## triclinic As₂Mn₃O₈ (#2), neutral point defect V_As, in the arsenic-rich limit
ML-r²SCAN results
formation energy: 5.9 eV

## monoclinic potassium molybdenum oxide K₄Mo₃O₈(100) surface (#5)
ML-r²SCAN+U+rVV10 results
surface energy: 0.5 J/m2

## δ-NbN(100)/AgGaS₂(101) stack
ML-r²SCAN+rVV10 with HSE06 band edges results
remark: this method failed a lab check
electron barrier: 0.7 eV

## IrSi(101) grown on Mg₃P₂O₈(011)
ML-r²SCAN+rVV10 results
remark: this method failed a lab check
work of separation: 0.5 J/m²